Output of a DFT surrogate for known or invented materials (not simulated directly):

We ran ML-r2SCAN+rVV10 on Zr2N2S(0001) on top of orthorhombic BiVO4(010) (remark: this method failed a lab check) and found that its work of separation is 1.18 J m⁻². When Sc7Cu15Mo7Rh3 (R3, rhombohedral) is calculated with ML-DFT-r2SCAN, the resistivity ρ at 300 K is 90 μΩ·cm. When Mn on Si's site in SiS2 (Ibam) is calculated with ML-r2SCAN+rVV10 with HSE06 band edges (remark: further charges may be stable), the acceptor ionization energy (0/−1) is 1.63 eV. We ran ML-r2SCAN+rVV10 on Tl(0001) on Zr-ended CaZrO3(010) (orthorhombic perovskite structure) (remark: this method failed a lab check) and found that its work of separation is 0.61 J m⁻².